Estimates for ideal, clean interfaces

crystal	theory	remark	result
cubic MgAu(110)/tetragonal ScVO4(110) junction	ML-predicted r2SCAN+rVV10	this method failed a lab check: work of separation	separation work 0.88 J m⁻²
I4/mmm ZrH2(101) on Fm-3m Fe3Si(100)	ML-predicted r2SCAN+rVV10	-	separation work 3.1 J m⁻²
Fm-3m CoSi2(110) on Pm-3m RuAl(100)	ML-predicted r2SCAN+rVV10	-	separation work 5.41 J m⁻²
P63/mmc Mg(0001) on C2/m MgV2O6(10-1)	ML-predicted r2SCAN+rVV10	this method failed a lab check: work of separation	separation work 1.94 J m⁻²
tetragonal VNi3(001)/tetragonal Nb5Se4(110) junction	ML-predicted r2SCAN+rVV10	-	separation work 2.57 J m⁻²
rhombohedral RbHoS2(10-14)/cubic InP(110) junction	ML-predicted r2SCAN+rVV10	-	separation work 0.62 J m⁻²
cubic TiRe(100)/cubic Al(111) junction	ML-predicted r2SCAN+rVV10	-	separation work 4.9 J m⁻²
cubic YH2(111)/cubic TiIr3(100) junction	ML-predicted r2SCAN+rVV10	-	separation work 3.33 J m⁻²
P63/mmc TaS2(0001) on Fdd2 Sr3P4(010)	ML-predicted r2SCAN+rVV10	this method failed a lab check: work of separation	separation work 1.04 J m⁻²
tetragonal Ni2B(101)/hexagonal Co(0001) junction	ML-predicted r2SCAN+rVV10	-	separation work 4.22 J m⁻²
monoclinic Nb2Se(001)/hexagonal YbSi2(11-21) junction	ML-predicted r2SCAN+rVV10	-	separation work 1.16 J m⁻²
cubic Ti3InN(100)/orthorhombic PbCl2(100) junction	ML-predicted r2SCAN+rVV10	this method failed a lab check: work of separation	separation work 1.46 J m⁻²
cubic PdAs2(111)/hexagonal NbSi2(0001) junction	ML-predicted r2SCAN+rVV10	-	separation work 2.79 J m⁻²
hexagonal Lu(0001)/orthorhombic Ru2Si(001) junction	ML-predicted r2SCAN+rVV10	-	separation work 4.15 J m⁻²
cubic CoSi(110)/orthorhombic CoGe2(110) junction	ML-predicted r2SCAN+rVV10	-	separation work 3.13 J m⁻²
cubic TiC(100)/HfO2(100) (Pca21) junction	ML-predicted r2SCAN+rVV10	this method failed a lab check: work of separation	separation work 1.98 J m⁻²
cubic Mg2Si(111)/cubic GaAs(111)A junction	ML-predicted r2SCAN+rVV10	-	separation work 1.13 J m⁻²
N-terminated Ti3AlN(111)/Rh(001) interface	ML-predicted r2SCAN+rVV10	this method has passed no lab check, and failed one on pairs that react	ideal work of separation (W_sep) 4.65 J m⁻²
Fmmm Rb2P3(111) on Pm-3m CsPbBr3(100)	ML-predicted r2SCAN+rVV10	-	separation work 0.55 J m⁻²
P42/mnm TiO2(100) on R-3m KLuS2(10-11)	ML-predicted r2SCAN+rVV10	-	separation work 0.35 J m⁻²
Fm-3m YSe(100) on Fm-3m LiBr(100)	ML-predicted r2SCAN+rVV10	this method failed a lab check: work of separation	separation work 0.35 J m⁻²
I4/m Hf5Te4(100) on Pnma Cr3C2(001)	ML-predicted r2SCAN+rVV10	-	separation work 1.94 J m⁻²
P-6m2 NbN(10-10) on P42/mnm ZnF2(101)	ML-predicted r2SCAN+rVV10	this method failed a lab check: work of separation	separation work 0.88 J m⁻²
hexagonal YB2(11-20)/cubic Na2O(110) junction	ML-predicted r2SCAN+rVV10	this method failed a lab check: work of separation	separation work 2.15 J m⁻²
cubic HoHg(111)/rhombohedral PdCoO2(0001) junction	ML-predicted r2SCAN+rVV10	-	separation work 4.68 J m⁻²
Pnma PtGe(011) on Fm-3m Tl2PtCl6(111)	ML-predicted r2SCAN+rVV10	this method failed a lab check: work of separation	separation work 0.6 J m⁻²
cubic Cu(100)/orthorhombic NiSi(011) junction	ML-predicted r2SCAN+rVV10	-	separation work 3.02 J m⁻²
P-3m1 Ta2C(01-11) on I41/amd Mo2N(001)	ML-predicted r2SCAN+rVV10	-	separation work 4.14 J m⁻²
I-43d Y2C3(100) on Pm-3m HfIr3(100)	ML-predicted r2SCAN+rVV10	-	separation work 3.92 J m⁻²
Ca-terminated CaZrO3(010)/Cr(110) interface	ML-predicted r2SCAN+rVV10	this method failed a lab check: a work of adhesion's change between two substrates	ideal work of separation (W_sep) 1.3 J m⁻²
P-62m Pt2Ge(10-11) on Pmn21 Ag3PS4(100)	ML-predicted r2SCAN+rVV10	this method failed a lab check: work of separation	separation work 1.37 J m⁻²
YB6(111)/La(001) interface	ML-predicted r2SCAN+rVV10	this method has passed no lab check, and failed one on pairs that react	ideal work of separation (W_sep) 2.14 J m⁻²